Estimates from a network trained on simulations for real and hypothetical materials

amorphous Si20Sb17Se63 by ML-r2SCAN+rVV10 (remark: a learned potential made the glass) -> gravimetric density 4.0 g/cc